Rough figures, taken from calculations and perturbed at random.

The segregation energy ΔE$_{seg}$ vs. bulk that approximate r²SCAN (VASP, relaxed, force limit: 0.01) assigns to S_Ge at the a-Ti$_{0.50}$(Si,Ge)0.50/Si$_{0.5}$Ge$_{0.5}$ contact (plane 3, site 6, 1 Ge + 3 Si neighbours, wide sample 7) is about -1.43 eV.
For a system consisting of Si-site B at the junction of amorphous Ti$_{0.50}$Si$_{0.50}$ with Si (sample no. 23, layer 1, site no. 1, local environment: 1 Ti, 4 Si), the approximate r²SCAN (VASP, relaxed, k points: 4) segregation energy ΔE$_{seg}$ vs. bulk is about -0.7 eV.
Note on arsenic incorporated in the film on the silicon site surrounded by 4 cobalt and 2 silicon atoms (site 2) in sample 1 of silicon contacted with amorphous Co$_{0.50}$Si$_{0.50}$: segregation energy ΔE$_{seg}$ vs. bulk with approximate r²SCAN (VASP, unrelaxed, k points: 2, spin: False) is about -0.39 eV.
In the case of substitutional In on Ge site 3 of plane 1, with 2 Ge and 2 Si nearest neighbors, in sample 7 of an amorphous Ti$_{0.50}$(Si,Ge)0.50 contact to Si$_{0.5}$Ge$_{0.5}$, the segregation energy ΔE$_{seg}$ vs. bulk from approximate r²SCAN (VASP, relaxed, force limit: 0.01, spin orbit: False) is -1.0 eV.
According to approximate HSE06+SOC, the segregation energy ΔE$_{seg}$ vs. bulk for the antimony impurity occupying silicon site 1 in plane 2, surrounded by 4 Si, at an amorphous Ni$_{0.50}$Si$_{0.50}$ contact on silicon (sample 3) equals about -0.9 eV.
Based on approximate HSE06+SOC, the segregation energy ΔE$_{seg}$ vs. bulk for a-Ti$_{0.33}$(Si,Ge)0.67/Si$_{0.5}$Ge$_{0.5}$ contact sample 4 with As incorporated on Ge site 4 (layer 3, neighbouring atoms: 1 Ti, 1 Ge, 3 Si) is estimated at -0.51 eV.
Approximate r²SCAN (VASP, relaxed) segregation energy ΔE$_{seg}$ vs. bulk for wide model 1 of the a-Ti$_{0.50}$Si$_{0.50}$/Si interface with B_Si in plane 3 (site 1, 4 Si in the first shell): -0.7 eV.
Approximate HSE06 (VASP, unrelaxed) predicts the segregation energy ΔE$_{seg}$ vs. bulk for As for Si in plane 1 (site 2, with 2 Ti and 2 Si as neighbours) at a contact of amorphous Ti0.50Si0.50 on Si, sample 10 to be about -1.0 eV.
For B for Ge in the film (site 5, with 2 Ti, 2 Ge and 2 Si as neighbours) at a contact of amorphous Ti0.50(Si,Ge)0.50 on Si0.5Ge0.5, wide sample 9, the approximate r²SCAN (VASP, relaxed, cutoff ev: 450, datasets: semicore) segregation energy ΔE$_{seg}$ vs. bulk is about 0.30 eV.
If approximate r²SCAN (VASP, relaxed, k points: 4) is used for B for Si in plane 2 (site 2, with 1 Ti and 3 Si as neighbours) at a contact of amorphous Ti0.50Si0.50 on Si, sample 16, the resulting segregation energy ΔE$_{seg}$ vs. bulk is about -0.84 eV.
For wide model 3 of the a-Ti$_{0.50}$Si$_{0.50}$/Si interface with Al_Si in plane 4 (site 3, 4 Si in the first shell), the segregation energy ΔE$_{seg}$ vs. bulk expected from approximate HSE06+SOC is -1.37 eV.
